Estimated by a model fitted to DFT

crystal & functional & remark & work of separation [J/m²] \\
\hline
V5Si3(100)/SrNb4O6(001) & ML-r2SCAN+rVV10 & - & 2.2 \\
Co2B(211)/IrGe(001) & ML-r2SCAN+rVV10 & - & 3.34 \\
TaAs2(10-1)/YSi(111) & ML-r2SCAN+rVV10 & - & 1.84 \\
Pt2B(0001)/Hf2Ge(101) & ML-r2SCAN+rVV10 & - & 3.97 \\
InGaO3(11-20)/SrS(100) & ML-r2SCAN+rVV10 & - & 1.72 \\
FeAl6(001)/CsS(011) & ML-r2SCAN+rVV10 & this method failed a lab check: work of separation & 0.92 \\
Nb(111)/IrGe4(0001) & ML-r2SCAN+rVV10 & - & 4.2 \\
WTe2(001)/LaZn(100) & ML-r2SCAN+rVV10 & - & 1.57 \\
CeO2(111)/PrNbO4(22-1) & ML-r2SCAN+rVV10 & - & 1.62 \\
cubic HfO2(111)/6H SiC(0001)B & ML-r2SCAN+rVV10 & - & 2.35 \\
V6Si5(010)/ScNbO4(010) & ML-r2SCAN+rVV10 & this method failed a lab check: work of separation & 1.49 \\
Cmce Ga(111) on Pm-3m BaZrO3(110) & ML-r2SCAN+rVV10 & this method failed a lab check: work of separation & 1.26 \\
P-3m1 HfSe2(0001) on C2/c BiO2(111) & ML-r2SCAN+rVV10 & - & 0.58 \\
Ta(110)/Co2FeAl(111) & ML-r2SCAN+rVV10 & - & 4.71 \\
Pt(111) on TiSi2(010) (C54 structure) & ML-r2SCAN+rVV10 & this method has passed no lab check, and failed one on pairs that react & 4.19 \\
P6/mmm LaGa2(10-11) on I41/amd Sn(101) & ML-r2SCAN+rVV10 & - & 1.64 \\
TaO2(110)/SrPd5(0001) & ML-r2SCAN+rVV10 & - & 1.93 \\
Al4C3(0001)/CaPtF6(01-12) & ML-r2SCAN+rVV10 & - & 1.22 \\
Fm-3m Cu(111) on P213 FeSi(110) & ML-r2SCAN+rVV10 & this method failed a lab check: work of separation & 3.26 \\
LaS(100)/PtGeSe(010) & ML-r2SCAN+rVV10 & this method failed a lab check: work of separation & 1.81 \\
P6322 Ni3N(0001) on R32 Ni3S2(10-11) & ML-r2SCAN+rVV10 & - & 2.83 \\
Mg3NF3(100)/VFeSb(110) & ML-r2SCAN+rVV10 & - & 1.09 \\
TaO2(100)/ZrN(100) & ML-r2SCAN+rVV10 & - & 1.37 \\
TaO2(101)/SrTl(111) & ML-r2SCAN+rVV10 & - & 1.51 \\